{"formula": "Sn₂Cd₃O₇", "sg": "Cmc2₁", "case": "neutral tin vacancy, Sn-rich limit", "xc": "ML-r²SCAN", "E_form [eV]": 10.1}
{"formula": "C₃Ge₃CoNaS₆", "sg": "P2₁3", "xc": "ML-r²SCAN+U+rVV10 and HSE06", "ε_s": 8}
{"formula": "TeSO6", "sg": "C2/m", "case": "(100) surface, from the bulk band edges", "xc": "ML-r²SCAN", "E_vac − E_VBM [eV]": 9.1}
{"formula": "Lu₂CaH₄O₂", "sg": "I4/mmm", "xc": "ML-r²SCAN, without spin-orbit coupling, over all directions", "electron effective mass m* [mₑ]": 0.7}
{"formula": "Ca9La2Mg3In2O18", "sg": "Cc", "xc": "ML-r²SCAN", "G-modulus [GPa]": 65}
{"formula": "Pt(001) in contact with N-terminated Ta₂N(112̄1)", "xc": "ML-r²SCAN+rVV10", "remark": "this method failed a lab check", "W_sep [J/m²]": 3.5}
{"formula": "AlSb₀.₉₃₇₅As₀.₀₆₂₅/In₀.₈₇₅Al₀.₁₂₅As₀.₃₇₅P₀.₆₂₅ heterojunction (substrate: InP(001))", "xc": "ML-HSE06 with spin–orbit coupling", "remark": "this method failed a lab check", "valence band step from In₀.₈₇₅Al₀.₁₂₅As₀.₃₇₅P₀.₆₂₅ to AlAs₀.₀₆₂₅Sb₀.₉₃₇₅ [eV]": 0.7}
{"formula": "Nb₆Sr₁₀O₂₅(0001) surface", "sg": "P6̄", "xc": "ML-r²SCAN+rVV10", "E_vac − E_VBM [eV]": 4.5}